In0.8125Al0.1875P/Hg0.25Cd0.1875Mg0.5625S0.75Te0.25 on GaP(110) / ML-HSE06 + spin-orbit coupling (remark: this method failed a lab check) / hole barrier from the first layer into the second: 0.29 eV
GaAs/InₓGa₁₋ₓP (x = 0.0625) heterojunction, strained to GaAs₀.₅₆₂₅P₀.₄₃₇₅ (001) / ML-HSE06 + spin-orbit coupling (remark: this method failed a lab check) / hole barrier from the first layer into the second: 0.50 eV
InₓGa₁₋ₓAs (x = 0.75)/AlAs heterojunction, strained to InP (001) / ML-HSE06 + spin-orbit coupling (remark: this method failed a lab check) / hole barrier from the first layer into the second: 0.46 eV
In0.25Ga0.75As0.1875Sb0.8125/Hg0.6875Cd0.3125S0.8125Te0.1875 on InP(110) / ML-HSE06 + spin-orbit coupling (remark: this method failed a lab check) / hole barrier from the first layer into the second: 1.08 eV
In₀.₅Ga₀.₅As₀.₅₆₂₅Sb₀.₄₃₇₅/Zn₀.₅Cd₀.₅Se₀.₅₆₂₅Te₀.₄₃₇₅ heterojunction, strained to InAs (001) / ML-HSE06 + spin-orbit coupling (remark: this method failed a lab check) / hole barrier from the first layer into the second: 0.74 eV
In₀.₈₇₅Al₀.₁₂₅P₀.₃₁₂₅Sb₀.₆₈₇₅/GaSb heterojunction, strained to In₀.₁₂₅Ga₀.₈₇₅Sb (001) / ML-HSE06 + spin-orbit coupling (remark: this method failed a lab check) / hole barrier from the first layer into the second: -0.15 eV
In0.3125Ga0.6875Sb/In0.1875Al0.8125Sb on InP(001) / ML-HSE06 + spin-orbit coupling (remark: this method failed a lab check) / hole barrier from the first layer into the second: 0.42 eV
InₓGa₁₋ₓAs (x = 0.5625)/In₀.₁₈₇₅Al₀.₆₈₇₅Ga₀.₁₂₅As heterojunction, strained to InP (110) / ML-HSE06 + spin-orbit coupling (remark: this method failed a lab check) / hole barrier from the first layer into the second: 0.29 eV
Al₀.₁₂₅Ga₀.₈₇₅As₀.₈₁₂₅P₀.₁₈₇₅/Hg₀.₄₃₇₅Zn₀.₅Mg₀.₀₆₂₅S₀.₈₇₅Te₀.₁₂₅ heterojunction, strained to Si₀.₃₇₅Ge₀.₆₂₅ (001) / ML-HSE06 + spin-orbit coupling (remark: this method failed a lab check) / hole barrier from the first layer into the second: 0.57 eV
GaAs₁₋ₓPₓ (x = 0.25)/InₓAl₁₋ₓP (x = 0.5625) heterojunction, strained to GaAs (001) / ML-HSE06 + spin-orbit coupling (remark: this method failed a lab check) / hole barrier from the first layer into the second: 0.62 eV
InₓAl₁₋ₓAs (x = 0.75)/In₀.₈₇₅Ga₀.₁₂₅As₀.₆₈₇₅P₀.₃₁₂₅ heterojunction, strained to InP (001) / ML-HSE06 + spin-orbit coupling (remark: this method failed a lab check) / hole barrier from the first layer into the second: -0.01 eV
Si₁₋ₓSnₓ (x = 0.0625)/Si₁₋ₓGeₓ (x = 0.90625) heterojunction, strained to Ge (001) / ML-HSE06 + spin-orbit coupling (remark: this method failed a lab check) / hole barrier from the first layer into the second: -0.40 eV